Machine-learning estimates, not calculations

ML-estimated r²SCAN+rVV10 predicts that Pnma IrGe(001) on Pmmn Cu3Sn(001) has a work of separation of 2.4 J/m^2.